Surrogate-model predictions

At the surrogate r2SCAN+rVV10 level, TaC(100) [Fm-3m] deposited on BaAgSb(0001) [P63/mmc] (remark: this method failed a lab check: work of separation) shows a work of separation of 0.6 J/m².